Estimates, from a fitted model

For each compound: ML-estimated Young's modulus [GPa]; ML-estimated melting point T_m [kelvin]; ML-estimated Debye temperature [K]
HfZrTaNbVC<sub>5</sub>: 455 3000 602
PtZrMoC<sub>3</sub>: 309 2200 477
LiAg3Se2: 39.3 1100 178
Zr<sub>5</sub>Sc<sub>2</sub>C<sub>3</sub>: 168 2200 419
In<sub>2</sub>S<sub>7</sub>Si<sub>2</sub>: 44.9 1100 252
TiC<sub>0.9283</sub>Se<sub>0.0387</sub>: 436 3100 894
MnN<sub>0.9016</sub>S<sub>0.0784</sub>: 216 1600 556
Sn<sub>1.02</sub>Ge<sub>0.846</sub>Si<sub>0.094</sub>S<sub>2.93</sub>Se<sub>0.1</sub> (P2<sub>1</sub>/c): 34.7 880 214
NbZrTaTiVC<sub>5</sub>: 463 2900 674
Mn<sub>0.97</sub>Fe<sub>0.03</sub>NiGe: 156 1300 375
HfTa4N5: 481 3000 492
B2C2Sm: 253 2500 600
Tb<sub>2</sub>Sc: 61 1500 201
MoNbGa: 261 2000 403
LiDySn: 97 1600 285
YbHf4Sb12: 107 1500 240
Cr<sub>0.05</sub>Mn<sub>0.95</sub>N<sub>0.97</sub> (Fm-3m): 263 1700 616
Ba<sub>3</sub>Mg<sub>2</sub>Co<sub>6</sub>Si<sub>7</sub>: 109 1400 342
cobalt digermanide: 176 1200 397
HfTaSi<sub>2</sub>: 265 2400 371
Y<sub>5</sub>AlNi<sub>4</sub>: 73 1300 259
ClAu<sub>5</sub> (P6/mmm): 43.3 970 130
CuCoCa2B2: 108 1300 410
PPbF (P4/nmm): 60 910 215